Estimates for ideal, clean interfaces

We ran estimated r2SCAN+rVV10 on Pt(111) on Nb-ended NbB2(0001) (aluminium diboride structure) (remark: this method has passed no lab check, and failed one on pairs that react) and found that its ideal work of separation is 6.14 J/m².
When the Im-3m iron(111)/P-3m1 lanthanum oxide (01-11) interface is calculated with estimated r2SCAN+rVV10 (remark: this method failed a lab check: work of separation), the ideal work of separation is 1.7 J/m².
We ran estimated r2SCAN+rVV10 on cerium(001) on top of Ta-terminated tantalum nitride (10−11) (tungsten carbide structure) (remark: this method has passed no lab check, and failed one on pairs that react) and found that its ideal work of separation is 3.16 J/m².
We ran estimated r2SCAN+rVV10 on the Fm-3m dysprosium dihydride (111)/P312 SrGeTeO6(0001) interface (remark: this method failed a lab check: work of separation) and found that its ideal work of separation is 0.92 J/m².
We ran estimated r2SCAN+rVV10 on the P-43n silver phosphate (100)/Fm-3m sodium chloride (100) interface and found that its ideal work of separation is 0.59 J/m².
When the Pm-3n V3Ge(110)/F-43m ThNiSn(110) interface is calculated with estimated r2SCAN+rVV10 (remark: this method failed a lab check: work of separation), the ideal work of separation is 3.23 J/m².
When the Pnma gadolinium scandate (100)/P2_1/c tricalcium tungstate (010) interface is calculated with estimated r2SCAN+rVV10, the ideal work of separation is 2.94 J/m².
We ran estimated r2SCAN+rVV10 on P-3m1 HfTe2(0001) on Fm-3m Rb2TeCl6(111) (remark: this method failed a lab check: work of separation) and found that its ideal work of separation is 0.21 J/m².
When Pm-3m TbHg(110) on Pm-3m TbMg(100) is calculated with estimated r2SCAN+rVV10, the ideal work of separation is 2.1 J/m².
We ran estimated r2SCAN+rVV10 on P-3m1 CaI2(0001) on P6322 BaAl2O4(0001) and found that its ideal work of separation is 0.24 J/m².
We ran estimated r2SCAN+rVV10 on the Fm-3m hafnium nitride (100)/P-42_1m AgYTe2(001) interface (remark: this method failed a lab check: work of separation) and found that its ideal work of separation is 0.85 J/m².
When the P2_1/m zirconium tritelluride (001)/R-3m boron(11-20) interface is calculated with estimated r2SCAN+rVV10 (remark: this method failed a lab check: work of separation), the ideal work of separation is 1.25 J/m².
When R-3m Y2C(10-14) on I41md TaP(001) is calculated with estimated r2SCAN+rVV10, the ideal work of separation is 3.32 J/m².
We ran estimated r2SCAN+rVV10 on the P2_1/m zirconium trisulfide (001)/R3m indium monoselenide (0001) interface and found that its ideal work of separation is 0.28 J/m².
We ran estimated r2SCAN+rVV10 on the I4_1/amd zirconium silicate (110)/R-3m copper gallium oxide (01-12) interface and found that its ideal work of separation is 0.91 J/m².
When the P2_13 cobalt monosilicide (100)/P6/mmm CoSn(10-10) interface is calculated with estimated r2SCAN+rVV10, the ideal work of separation is 2.75 J/m².